{"formula": "amorphous germanium-antimony-selenium (24 at.% Ge, 34 at.% Sb and 42 at.% Se)", "xc": "ML-r2SCAN+rVV10", "remark": "a learned potential made the glass", "Young's modulus (Y) [GPa]": 26.9}
{"formula": "a-Sn19.4Ga12Hf3.9O64.7", "xc": "ML-r2SCAN+rVV10", "remark": "a learned potential made the glass", "Young's modulus (Y) [GPa]": 133}
{"formula": "amorphous lanthanum-tellurium (26 at.% La and 74 at.% Te)", "xc": "ML-r2SCAN+rVV10", "remark": "a learned potential made the glass", "Young's modulus (Y) [GPa]": 29.9}
{"formula": "a-Ta11.2Ge9.3Hf8.1P2.5O68.9", "xc": "ML-r2SCAN+rVV10", "remark": "a learned potential made the glass", "Young's modulus (Y) [GPa]": 82}
{"formula": "a-B36.8La9.2O23.7N30.2", "xc": "ML-r2SCAN+rVV10", "remark": "a learned potential made the glass", "Young's modulus (Y) [GPa]": 87}
{"formula": "amorphous strontium-hydrogen (44 at.% Sr and 56 at.% H, mass density 1.951 g cm⁻³)", "xc": "ML-r2SCAN+rVV10", "remark": "a learned potential made the glass", "Young's modulus (Y) [GPa]": 38.4}
{"formula": "a-Al36.5Sc5.9O45.5N12.1", "xc": "ML-r2SCAN+rVV10", "remark": "a learned potential made the glass", "Young's modulus (Y) [GPa]": 167}
{"formula": "cobalt-iron-phosphorus amorphous alloy (38 at.% Co, 24 at.% Fe and 38 at.% P)", "xc": "ML-r2SCAN meta-GGA", "remark": "a learned potential made the glass; the modulus is about 15% above a fully relaxed glass's", "Young's modulus (Y) [GPa]": 173}
{"formula": "amorphous Ge30Ba58Se12", "xc": "ML-r2SCAN+rVV10", "remark": "a learned potential made the glass", "Young's modulus (Y) [GPa]": 25.6}
{"formula": "a-Al37.8B10.7O9.3N42.3", "xc": "ML-r2SCAN+rVV10", "remark": "a learned potential made the glass", "Young's modulus (Y) [GPa]": 218}
{"formula": "amorphous tantalum-selenium (11 at.% Ta and 89 at.% Se)", "xc": "ML-r2SCAN+rVV10", "remark": "a learned potential made the glass", "Young's modulus (Y) [GPa]": 15.3}
{"formula": "tungsten-cobalt amorphous alloy (56 at.% W and 44 at.% Co)", "xc": "ML-r2SCAN meta-GGA", "remark": "a learned potential made the glass; the modulus is about 15% above a fully relaxed glass's", "Young's modulus (Y) [GPa]": 205}
{"formula": "a-Ta23.9Al5.1Ti1.2O69.8", "xc": "ML-r2SCAN+rVV10", "remark": "a learned potential made the glass", "Young's modulus (Y) [GPa]": 93}
{"formula": "amorphous Hf67Ba25Zr4Si4 oxide", "xc": "ML-r2SCAN+rVV10", "remark": "a learned potential made the glass", "Young's modulus (Y) [GPa]": 96}
{"formula": "nickel-cobalt-germanium-boron amorphous alloy (54 at.% Ni, 31 at.% Co, 8 at.% Ge and 7 at.% B)", "xc": "ML-r2SCAN meta-GGA", "remark": "a learned potential made the glass; the modulus is about 15% above a fully relaxed glass's", "Young's modulus (Y) [GPa]": 129}
{"formula": "a-Sn14.8Zn9.5Ga8.7Zr4.9O62", "xc": "ML-r2SCAN+rVV10", "remark": "a learned potential made the glass", "Young's modulus (Y) [GPa]": 121}